Estimates for ideal, clean interfaces

formula & functional & remark & work of separation [J/m²] \\
\hline
Hf5Te4(110) (I4/m) on top of Bi2Ir2O7(100) (Fd-3m) & ML-predicted r2SCAN+rVV10 & - & 2.98 \\
Cmcm ScSi(111) on Cc Cu2SiSe3(010) & ML-predicted r2SCAN+rVV10 & this method failed a lab check: work of separation & 1.52 \\
Ti2O(0001) (P-3m1) on top of Ni3Si(100) (Pm-3m) & ML-predicted r2SCAN+rVV10 & - & 6 \\
Ti2AlC(0001) (P63/mmc) on top of PtGe2(101) (Pnnm) & ML-predicted r2SCAN+rVV10 & - & 4.03 \\
IrGe(101) (Pnma) on top of Sc2Si2O7(010) (C2/m) & ML-predicted r2SCAN+rVV10 & this method failed a lab check: work of separation & 1.18 \\
Li(110)/Na2O(111) interface & ML-predicted r2SCAN+rVV10 & this method failed a lab check: a work of adhesion's change between two substrates & 0.62 \\
Im-3m Nb(100) on I4/mcm Mo5Si3(100) & ML-predicted r2SCAN+rVV10 & - & 4.67 \\
Pm-3m YZn(110) on I-42m Cu2CdSnTe4(101) & ML-predicted r2SCAN+rVV10 & this method failed a lab check: work of separation & 2.13 \\
Y2C3(100) (I-43d) on top of BaCu2O2(001) (I41/amd) & ML-predicted r2SCAN+rVV10 & this method failed a lab check: work of separation & 2.03 \\
La2O3(0001) (P-3m1) on top of PbTe(100) (Fm-3m) & ML-predicted r2SCAN+rVV10 & - & 0.51 \\
Bi2Ir2O7(100) (Fd-3m) on top of FeSi(110) (P213) & ML-predicted r2SCAN+rVV10 & this method failed a lab check: work of separation & 2.41 \\
HfTe2(0001) (P-3m1) on top of Ba4Ta2O9(0001) (P63/m) & ML-predicted r2SCAN+rVV10 & this method failed a lab check: work of separation & 0.32 \\